Predictions of a model fitted to DFT for real and hypothetical materials

Crystal; Functional; Remark; Work of separation (WoS) [J/m^2]
wurtzite-structured BeO(11−20)/Ni(111) interface; ML-r2SCAN+rVV10; this method failed a lab check; 0.94
wurtzite-structured ZnO(11−20)/Ir(001) interface; ML-r2SCAN+rVV10; this method failed a lab check; 2.03
Sn-terminated 211 MAX-structured Zr₂SnC(0001)/Pt(001) interface; ML-r2SCAN+rVV10; this method failed a lab check; 4.29
Bi(0001) on CaO(110) (rock salt structure); ML-r2SCAN+rVV10; this method failed a lab check; 0.65
Al-terminated 211 MAX-structured Nb₂AlC(0001)/Bi(0001) interface; ML-r2SCAN+rVV10; this method failed a lab check; 1.03
anti-anatase-structured Mo₂N(001)/Ru(0001) interface; ML-r2SCAN+rVV10; this method failed a lab check; 4.22
Al-terminated 211 MAX-structured Ti₂AlN(0001)/Cd(0001) interface; ML-r2SCAN+rVV10; this method failed a lab check; 1.40
Ni(111) on ZnO(10−10) (wurtzite structure); ML-r2SCAN+rVV10; this method failed a lab check; 1.86